Estimated by a model fitted to DFT

When Im-3m Li(110) on P6/mmm NbB2(10-11) is calculated with ML-r²SCAN+rVV10, the work of separation is 2.21 J m-2.
We ran ML-r²SCAN+rVV10 on Pnma BaCO3(001) on Fm-3m SnF3(111) and found that its work of separation is 0.82 J m-2.
We ran ML-r²SCAN+rVV10 on Sn (101) deposited on Nb (110) and found that its work of separation is 2.87 J m-2.
We ran ML-r²SCAN+rVV10 on Fm-3m KBr(100) on P4mm BaTiO3(100) and found that its work of separation is 0.41 J m-2.
We ran ML-r²SCAN+rVV10 on P213 CoSi(110) on Fm-3m LiI(110) (remark: this method failed a lab check: work of separation) and found that its work of separation is 0.46 J m-2.
We ran ML-r²SCAN+rVV10 on I4/mmm In(110) on C2/m NbTe2(10-1) and found that its work of separation is 0.63 J m-2.
When Pd₃Te₂ (010) deposited on SrMoO₄ (001) is calculated with ML-r²SCAN+rVV10 (remark: this method failed a lab check: work of separation), the work of separation is 0.68 J m-2.
We ran ML-r²SCAN+rVV10 on Mo (110) deposited on Gd₂BiO₂ (101) and found that its work of separation is 2.13 J m-2.
We ran ML-r²SCAN+rVV10 on Ru₂Si (010) deposited on LaRu₂ (100) and found that its work of separation is 3.78 J m-2.
When TaN (11-20) (P-62m) deposited on FePt (101) is calculated with ML-r²SCAN+rVV10, the work of separation is 1.82 J m-2.
When MnO₂ (101) deposited on CuGaSe₂ (101) is calculated with ML-r²SCAN+rVV10, the work of separation is 0.85 J m-2.
We ran ML-r²SCAN+rVV10 on Zr₂InN (0001) deposited on Tc (10-11) and found that its work of separation is 4.99 J m-2.
We ran ML-r²SCAN+rVV10 on MgB₂ (10-11) deposited on BaSe (100) (remark: this method failed a lab check: work of separation) and found that its work of separation is 0.66 J m-2.
We ran ML-r²SCAN+rVV10 on Pd₁₆S₇ (110) deposited on Au (111) and found that its work of separation is 2.26 J m-2.
When Fe₃Al₂Si₄ (001) deposited on Er (0001) is calculated with ML-r²SCAN+rVV10, the work of separation is 3.82 J m-2.
When YbIn (100) deposited on CaCN₂ (01-12) is calculated with ML-r²SCAN+rVV10 (remark: this method failed a lab check: work of separation), the work of separation is 0.87 J m-2.
We ran ML-r²SCAN+rVV10 on P63/mmc PtSb(10-10) on I-42m Cu2ZnGeSe4(101) (remark: this method failed a lab check: work of separation) and found that its work of separation is 0.83 J m-2.
We ran ML-r²SCAN+rVV10 on I41/a SrWO4(001) on Pnma MoO3(100) and found that its work of separation is 0.46 J m-2.
When monoclinic MoO₂ (100) deposited on ThRh₃ (111) is calculated with ML-r²SCAN+rVV10, the work of separation is 2.16 J m-2.
When La (001) on NiSi (210) is calculated with ML-r²SCAN+rVV10 (remark: this method has passed no lab check, and failed one on pairs that react), the work of separation is 3.17 J m-2.
When Ir (001) on ZrSi (210) is calculated with ML-r²SCAN+rVV10 (remark: this method has passed no lab check, and failed one on pairs that react), the work of separation is 5.15 J m-2.
When Pm-3m SrHg(100) on Pbca ZnSb(001) is calculated with ML-r²SCAN+rVV10 (remark: this method failed a lab check: work of separation), the work of separation is 1.21 J m-2.
We ran ML-r²SCAN+rVV10 on Pt₃Sn (111) on CaMoO₄ (001) (remark: this method failed a lab check: a work of adhesion's change between two substrates) and found that its work of separation is 0.56 J m-2.
When YRh₂ (110) deposited on Ta₃N₅ (001) is calculated with ML-r²SCAN+rVV10 (remark: this method failed a lab check: work of separation), the work of separation is 2.61 J m-2.
When Cr₅B₃ (112) deposited on SrZn₂P₂ (10-11) is calculated with ML-r²SCAN+rVV10 (remark: this method failed a lab check: work of separation), the work of separation is 2.22 J m-2.
We ran ML-r²SCAN+rVV10 on Ir₃Ge₇ (110) deposited on AlInAs₂ (100) [zincblende (110)] (remark: this method failed a lab check: work of separation) and found that its work of separation is 1.8 J m-2.
We ran ML-r²SCAN+rVV10 on Ta₂AlC (0001) deposited on Ti₂O (01-11) and found that its work of separation is 4.34 J m-2.
We ran ML-r²SCAN+rVV10 on I4/m Ta4N5(001) on Pm-3m ScPt(110) and found that its work of separation is 2.3 J m-2.
When Cu (110) deposited on GeF₂ (101) is calculated with ML-r²SCAN+rVV10 (remark: this method failed a lab check: work of separation), the work of separation is 0.9 J m-2.
When BP (110) deposited on BaZnF₄ (110) is calculated with ML-r²SCAN+rVV10, the work of separation is 0.94 J m-2.
We ran ML-r²SCAN+rVV10 on PrHg (111) deposited on TiSb₂ (112) and found that its work of separation is 2.4 J m-2.
When I41/amd YPO4(100) on Fm-3m Li2Te(111) is calculated with ML-r²SCAN+rVV10, the work of separation is 0.55 J m-2.